Learned estimates of DFT results.

Q: What does ML-r²SCAN give for Ag1 Mg1 Ti4 in P4/mmm?
A: The reflectance (λ = 450 nm) is 57.0 %.

Q: What does ML-r²SCAN give for Ge1 Ir1 W1 in P6₃/mmc?
A: The reflectance (λ = 450 nm) is 52.1 %.

Task: estimate the ML-r²SCAN result for LaIn2Al4Ge in P4/nmm.
Answer: reflectance (λ = 450 nm) 64.0 %

Q: What does ML-r²SCAN give for ScHfN2 in R-3m?
A: The reflectance (λ = 450 nm) is 25.1 %.

Q: What does ML-r2SCAN+rVV10 give for La3RuBr3 in I4132?
A: The reflectance (λ = 450 nm) is 31.1 %.

Task: estimate the ML-r²SCAN result for Sb1 Sn2 V3 in P6/mmm.
Answer: reflectance (λ = 450 nm) 44.4 %

Q: What does ML-r²SCAN give for Cr1 Mn1 Se4 in P2/m?
A: The reflectance (λ = 450 nm) is 39.6 %.

Task: estimate the ML-r²SCAN result for Ca1 La1 Mg2 Ti5 in P4/mmm.
Answer: reflectance (λ = 450 nm) 56.0 %

Q: What does ML-r²SCAN give for Al9 Cu2 La7 Sr3 Tl1 in R3m?
A: The reflectance (λ = 450 nm) is 56.9 %.

Task: estimate the ML-r²SCAN result for Y3CoAl3Ge2 in P-62m.
Answer: reflectance (λ = 450 nm) 51.2 %

Q: What does ML-r2SCAN+rVV10 give for Ba2 Bi7 Ga5 Pd5 in P6₃/mmc?
A: The reflectance (λ = 450 nm) is 55.8 %.

Q: What does ML-r2SCAN+rVV10 give for Er2 In4 Ir1 La1 in P31m?
A: The reflectance (λ = 450 nm) is 50.6 %.

Task: estimate the ML-r²SCAN result for Mg3 Pr10 Pt5 Zn12 in P2₁/c.
Answer: reflectance (λ = 450 nm) 52.3 %

Q: What does ML-r²SCAN give for C32 Ti31 Tm1 in C2/m?
A: The reflectance (λ = 450 nm) is 44.2 %.

Q: What does ML-r²SCAN give for Ag1 Nb1 Ni1 in P6₃/mmc?
A: The reflectance (λ = 450 nm) is 59.4 %.

Task: estimate the ML-r²SCAN result for Mg2Ir3Ge2 in R3m.
Answer: reflectance (λ = 450 nm) 47.2 %

Task: estimate the ML-r²SCAN result for Rh1 Ru5 in C2/m.
Answer: reflectance (λ = 450 nm) 75.1 %

Q: What does ML-r²SCAN give for Cu4NiSi2 in R-3m?
A: The reflectance (λ = 450 nm) is 44.8 %.

Q: What does ML-r²SCAN give for Ag1 Mn1 Pt2 in P4/mmm?
A: The reflectance (λ = 450 nm) is 59.0 %.

Task: estimate the ML-r2SCAN+rVV10 result for Au4 Bi3 Mg1 Sr2 in P4̄m2.
Answer: reflectance (λ = 450 nm) 51.3 %

Q: What does ML-r²SCAN give for Ag1 Cu5 Ga6 in P2/m?
A: The reflectance (λ = 450 nm) is 72.5 %.

Q: What does ML-r²SCAN give for ordered SnMg₀.₅Zn₀.₅ in Fm3̄m?
A: The reflectance (λ = 450 nm) is 78.5 %.

Q: What does ML-r²SCAN give for La3 Ni2 Rh7 in R3̄m?
A: The reflectance (λ = 450 nm) is 57.1 %.

Q: What does ML-r²SCAN give for Co1 Ge4 Y2 in Amm2?
A: The reflectance (λ = 450 nm) is 47.8 %.